Output of a DFT surrogate for materials that may not exist:

compound  symmetry  functional  ab-plane effective electron mass [m0]
SnTa3(VO4)6  R3  ML-r2SCAN  1.82
tetragonal Al2SbTe4  P4/nnc  ML-r2SCAN+rVV10  0.77